Surrogate-model predictions

With ML-predicted r2SCAN+rVV10, we obtain for Pm-3m ThTe(111) on P-3m1 Mg3Sb2(0001) (remark: this method failed a lab check: work of separation) a work of separation of 1.47 J/m².
With ML-predicted r2SCAN+rVV10, we obtain for the Ta2Se(001) [P4/nmm]/ZrRh3(111) [Pm-3m] interface a work of separation of 1.68 J/m².